Rough figures, taken from calculations and perturbed at random.

Evaluating the energy of the lowest-lying structure found with net charge +3 and pair distance 5.13 Å, referenced to the closest pair for a substitutional Ga impurity at the In site adjacent to a substitutional W impurity at the In site in c-indium oxide with approximate DFT (r2SCAN) gives about 0.51 eV.
The entry for a substitutional N impurity at the Se site adjacent to a substitutional Ta impurity at the W site in 2H-tungsten diselenide records the approximate hybrid DFT (HSE06) E_bind (N_Se× + Ta_W′ -> (N_Se–Ta_W)′, energy cost of separating the pair) as -0.08 eV.
Approximate PBE0 puts the E_bind (Li_Be′ + V_O′′ -> (Li_Be–V_O)′′′, energy cost of separating the pair) for Li on Be's site next to a vacancy of O in wurtzite BeO (P63mc) (remark: Li_Be–v_O(-3) is lower with its parts further apart) at about -1.0 eV.
The approximate r2SCAN+rVV10 with HSE06 band edges data give the valence band offset of the film with respect to the substrate for a cubic CeO₂ (110)/cubic SrTiO₃ (110) heterostructure as about 0.25 eV.
Entry for P42/mnm CoF2(100) on P21/c Ca3WO6(010): approximate r2SCAN+rVV10 separation work = 1.85 J/m2.
